Estimates for ideal, clean interfaces

Q: What does estimated r2SCAN+rVV10 give for cubic SrTl(110) on top of fcc Au(100)?
A: The work of separation is 2.31 J/m².

Task: estimate the estimated r2SCAN+rVV10 result for cubic YNiBi(110) on top of rhombohedral Ca2PI(10-14).
Answer: work of separation 0.72 J/m²

Task: estimate the estimated r2SCAN+rVV10 result for Ibam Ti6Ge5(110) on Fm-3m PtIn2(111).
Answer: work of separation 1.84 J/m²

Task: estimate the estimated r2SCAN+rVV10 result for α-Ti3SiC2(0001) on top of hcp Er(0001).
Answer: work of separation 3.95 J/m²

Task: estimate the estimated r2SCAN+rVV10 result for orthorhombic FeAl3Si2(001) on top of rock-salt TbTe(100).
Answer: work of separation 1.5 J/m²

Q: What does estimated r2SCAN+rVV10 give for hexagonal NbSi2(0001) on top of orthorhombic PtSi(101)?
A: The work of separation is 3.43 J/m².

Task: estimate the estimated r2SCAN+rVV10 result for cubic perovskite-type SrVO3(110) with a CuAu(101) overlayer (remark: this method has passed no lab check, and failed one on pairs that react).
Answer: work of separation 0.87 J/m²

Q: What does estimated r2SCAN+rVV10 give for AuCu3-type TmIn3(100) on top of cubic FeSi(110) (remark: this method failed a lab check: work of separation)?
A: The work of separation is 2.62 J/m².